Surrogate-model predictions

Within ML-predicted r²SCAN+rVV10, P-31c Ti6O(10-10) on top of Fm-3m Li2S(111) (remark: this method failed a lab check: work of separation) is found to have a work of separation of 1.39 J/m².

Within ML-predicted r²SCAN+rVV10, P6_3/mmc Dy(0001) on top of Pmc2_1 AlInN2(010) [wurtzite (10-10)] (remark: this method failed a lab check: work of separation) is found to have a work of separation of 3.23 J/m².

C2/m CuAl(001) on I4/mmm Cs2HgO2(001) was studied in ML-predicted r²SCAN+rVV10 (remark: this method failed a lab check: work of separation), where its work of separation equals 0.53 J/m².

Within ML-predicted r²SCAN+rVV10, WB(112) (α-MoB type) with a La(111) overlayer (remark: this method has passed no lab check, and failed one on pairs that react) is found to have a work of separation of 3.23 J/m².

Within ML-predicted r²SCAN+rVV10, P6_3/mmc Be(0001) on top of P6_3/mcm Hf5Al3N(10-11) is found to have a work of separation of 2.92 J/m².

P-6m2 LiPd(10-10) on I41/a CaWO4(101) was studied in ML-predicted r²SCAN+rVV10 (remark: this method failed a lab check: work of separation), where its work of separation equals 0.95 J/m².

P-3m1 BaMg2P2(10-11) on top of F-43m SiC(100) was studied in ML-predicted r²SCAN+rVV10, where its work of separation equals 2.34 J/m².

Within ML-predicted r²SCAN+rVV10, Fm-3m LaS(100) on Pnma NiSi(111) is found to have a work of separation of 2.11 J/m².

Within ML-predicted r²SCAN+rVV10, Cmcm Nb2B3(010) on top of Ia-3 La2O3(110) (remark: this method failed a lab check: work of separation) is found to have a work of separation of 1.55 J/m².

Within ML-predicted r²SCAN+rVV10, P6_3/mcm Zr5Ge3(10-10) on top of R-3m KHoS2(10-14) (remark: this method failed a lab check: work of separation) is found to have a work of separation of 1.62 J/m².

Pm-3m YMg(100) on top of Fd-3m HfW2(100) was studied in ML-predicted r²SCAN+rVV10, where its work of separation equals 3.37 J/m².

Within ML-predicted r²SCAN+rVV10, P6/mmm ZrB2(10-11) on top of R-3m Bi(01-12) is found to have a work of separation of 1.79 J/m².

Within ML-predicted r²SCAN+rVV10, P42/mnm RuO2(100) on R-3m KYS2(10-14) (remark: this method failed a lab check: work of separation) is found to have a work of separation of 1.18 J/m².

Within ML-predicted r²SCAN+rVV10, P6/mmm MgB2(10-11) on top of P6/mmm TiB2(10-12) is found to have a work of separation of 3.03 J/m².

I4_1/amd Sn(101) on top of I4_1/amd ThCl4(101) was studied in ML-predicted r²SCAN+rVV10 (remark: this method failed a lab check: work of separation), where its work of separation equals 0.22 J/m².

P63mc MoN(11-20) on P63/mmc Pt2B(0001) was studied in ML-predicted r²SCAN+rVV10, where its work of separation equals 3.27 J/m².

Fd-3m YRh2(110) on F-43m BN(100) was studied in ML-predicted r²SCAN+rVV10 (remark: this method failed a lab check: work of separation), where its work of separation equals 3.47 J/m².

Within ML-predicted r²SCAN+rVV10, I-42m V3S(101) on top of Im-3m Nb(110) is found to have a work of separation of 3.97 J/m².

Within ML-predicted r²SCAN+rVV10, ZrO2-terminated BaZrO3(001) (cubic perovskite type) with a Zn(0001) overlayer (remark: this method failed a lab check: a work of adhesion's change between two substrates) is found to have a work of separation of 0.74 J/m².

Within ML-predicted r²SCAN+rVV10, Re(0001) on MoN(0001) (δ-MoN structure) (remark: this method has passed no lab check, and failed one on pairs that react) is found to have a work of separation of 4.11 J/m².

R-3m B13C2(0001) on top of P6/mmm SrAg5(11-21) was studied in ML-predicted r²SCAN+rVV10, where its work of separation equals 2.42 J/m².

Within ML-predicted r²SCAN+rVV10, I4_1/amd TbPO4(100) on top of Pnma GeSe(100) is found to have a work of separation of 0.34 J/m².

Within ML-predicted r²SCAN+rVV10, I4_1md NbP(101) on top of Fm-3m Co2FeAl(110) is found to have a work of separation of 3.51 J/m².

Pm-3m HoRh(111) on top of Fm-3m LaH2(111) was studied in ML-predicted r²SCAN+rVV10, where its work of separation equals 2.25 J/m².